# Output of a DFT surrogate (not simulated directly)

At the ML-r2SCAN meta-GGA level, a neutral missing N atom in Sb₈N (P4₂/mnm) (N-rich growth conditions) shows an unrelaxed defect formation energy of 0.97 eV.
At the ML-r2SCAN+rVV10 level, Hf10H16CdF2O4S4 (P-1) (remark: probably metallic, and in good metals electrons carry most of the heat) shows a glass limit of κ_lat of 1.00 W/(m K).
At the ML-r2SCAN+rVV10 level, TiAl(101) [P4/mmm] on top of AlAs(110) [F4̄3m] shows an interface dipole of 0.05 eV.
At the ML-r2SCAN + spin-orbit coupling level, Sr₂Sb₂O₅ (P2₁/c) shows a conduction-band spin splitting Δ_c of 0.0 meV.
At the ML-HSE06 hybrid DFT level, Ti₄H₄BrN₂AgO₃ (C2/c) shows an estimated electronic band gap E_g with SOC included of 1.90 eV.
At the ML-HSE06 + spin-orbit coupling level, the interface of GaAs with Al₀.₆₈₇₅Ga₀.₃₁₂₅As₀.₈₇₅P₀.₁₂₅, strained to Zn₀.₅Mg₀.₅Se (110) shows an estimated bandgap of GaAs of 0.90 eV.
According to ML-r2SCAN+rVV10, CuAsF₅ (P2₁) has an average sound velocity of 2.04 km s⁻¹.
At the ML-r2SCAN shifted to the HSE06 gap level, LiAcMgN₂ (R3) shows an Abbe coefficient of 10.8.